Predictions of a model fitted to DFT for known or invented materials:

crystal & symmetry & theory & remark & ω$_{max}$(Γ) [cm⁻¹] \\
\hline
NbSr$_{2}$N$_{3}$ & C2/c, No. 15 & ML-r2SCAN & without LO-TO splitting & 902 \\
WBaO$_{3}$F$_{2}$ & P2$_{1}$, No. 4 & ML-HSE06 & without LO-TO splitting & 1002 \\